Surrogate-model predictions

Pm-3m MgAg(110) on P63/mmc Zn(0001) by estimated r2SCAN+rVV10 => ideal work of separation 1.5 J m-2
cubic CoCr2O4(100) deposited on orthorhombic CuSbS2(001) by estimated r2SCAN+rVV10 => ideal work of separation 1.1 J m-2
P6/mmm TiB2(0001) on Pm-3m YZn(100) by estimated r2SCAN+rVV10 => ideal work of separation 4.6 J m-2
tetragonal CrO2(100) deposited on WC-type MoP(10-10) by estimated r2SCAN+rVV10 => ideal work of separation 2 J m-2
orthorhombic Ag3Sn(001) deposited on delafossite PtCoO2(11-20) by estimated r2SCAN+rVV10 => ideal work of separation 1.9 J m-2
P63/mmc Hf(0001) on Pm-3m NbIr3(111) by estimated r2SCAN+rVV10 => ideal work of separation 5.4 J m-2
bcc Li(110) deposited on hexagonal TaS2(0001) by estimated r2SCAN+rVV10 => ideal work of separation 2.6 J m-2
cubic MgAg(110) deposited on hexagonal BaAgSb(10-12) by estimated r2SCAN+rVV10 (remark: this method failed a lab check: work of separation) => ideal work of separation 1.2 J m-2
Pm-3m TiTc(110) on P42/mnm RuO2(110) by estimated r2SCAN+rVV10 => ideal work of separation 4.5 J m-2
P-3m1 PdTe2(0001) on Pnma MoO3(100) by estimated r2SCAN+rVV10 (remark: this method failed a lab check: work of separation) => ideal work of separation 0.3 J m-2
chalcopyrite CuInTe2(110) deposited on cubic KHgF3(110) by estimated r2SCAN+rVV10 => ideal work of separation 1 J m-2
cubic YZn(110) deposited on cubic Co2MnSi(110) by estimated r2SCAN+rVV10 => ideal work of separation 3.1 J m-2
fcc Pt(110) deposited on TaN(10-10) [P-62m] by estimated r2SCAN+rVV10 => ideal work of separation 4.8 J m-2
trigonal ZrTe2(0001) deposited on B2 PrMg(110) by estimated r2SCAN+rVV10 => ideal work of separation 1.4 J m-2
cubic MgAu(111) deposited on tetragonal MnO2(101) by estimated r2SCAN+rVV10 (remark: this method failed a lab check: work of separation) => ideal work of separation 2.6 J m-2
Fm-3m PtIn2(111) on Fm-3m TiC(100) by estimated r2SCAN+rVV10 => ideal work of separation 1.3 J m-2